{"formula": "triclinic AcBi7O24Ti6", "sg": "P1", "xc": "ML-r2SCAN shifted to the HSE06 gap", "absorption threshold for vertical transitions at α = 1 μm⁻¹ [eV]": 4.2}
{"formula": "Gd2MgTl3Ga3O13", "sg": "Pcca", "xc": "ML-r2SCAN shifted to the HSE06 gap", "absorption threshold for vertical transitions at α = 1 μm⁻¹ [eV]": 2.7}
{"formula": "triclinic C8H12P6O3", "sg": "P-1", "xc": "ML-r2SCAN+rVV10 shifted to the HSE06 gap", "absorption threshold for vertical transitions at α = 1 μm⁻¹ [eV]": 5.1}
{"formula": "K4Y2ScAuS9", "sg": "P21/c", "xc": "ML-r2SCAN+rVV10 shifted to the HSE06 gap", "absorption threshold for vertical transitions at α = 1 μm⁻¹ [eV]": 1.9}
{"formula": "monoclinic Ca2O6SbSc", "sg": "P21/c", "xc": "ML-r2SCAN+rVV10 shifted to the HSE06 gap", "absorption threshold for vertical transitions at α = 1 μm⁻¹ [eV]": 6.1}
{"formula": "monoclinic C16H13ClOS", "sg": "Cc", "xc": "ML-r2SCAN+rVV10 shifted to the HSE06 gap", "absorption threshold for vertical transitions at α = 1 μm⁻¹ [eV]": 3.6}
{"formula": "triclinic Ag2Fe2Nb9O21", "sg": "P1", "xc": "ML-r2SCAN+U shifted to the HSE06 gap", "absorption threshold for vertical transitions at α = 1 μm⁻¹ [eV]": 1.1}
{"formula": "triclinic Al2BiCr3Fe4MnO18", "sg": "P-1", "xc": "ML-r2SCAN+U shifted to the HSE06 gap", "absorption threshold for vertical transitions at α = 1 μm⁻¹ [eV]": 2.7}
{"formula": "tetragonal MnNi18O20", "sg": "I4/mmm", "xc": "ML-r2SCAN+U shifted to the HSE06 gap", "absorption threshold for vertical transitions at α = 1 μm⁻¹ [eV]": 3.5}
{"formula": "monoclinic MgWO4·H2O", "sg": "C2/c", "xc": "ML-r2SCAN shifted to the HSE06 gap", "absorption threshold for vertical transitions at α = 1 μm⁻¹ [eV]": 6.5}
{"formula": "monoclinic Br9La10O30Se6Y5", "sg": "P21", "xc": "ML-r2SCAN shifted to the HSE06 gap", "absorption threshold for vertical transitions at α = 1 μm⁻¹ [eV]": 4.7}
{"formula": "La3Co2ScO9", "sg": "P-3m1", "xc": "ML-r2SCAN+U shifted to the HSE06 gap", "absorption threshold for vertical transitions at α = 1 μm⁻¹ [eV]": 3.9}
{"formula": "CsRbCeBr6", "sg": "P2221", "xc": "ML-r2SCAN+rVV10 shifted to the HSE06 gap", "absorption threshold for vertical transitions at α = 1 μm⁻¹ [eV]": 2.6}
{"formula": "trigonal ordered Mg0.75Hg0.25S", "sg": "P-3m1", "xc": "ML-r2SCAN shifted to the HSE06 gap", "absorption threshold for vertical transitions at α = 1 μm⁻¹ [eV]": 2.5}
{"formula": "Ca3AsP3N2", "sg": "P-1", "xc": "ML-r2SCAN+rVV10 shifted to the HSE06 gap", "absorption threshold for vertical transitions at α = 1 μm⁻¹ [eV]": 1.4}
{"formula": "rhombohedral O6RbReSb", "sg": "R3", "xc": "ML-r2SCAN shifted to the HSE06 gap", "absorption threshold for vertical transitions at α = 1 μm⁻¹ [eV]": 1.7}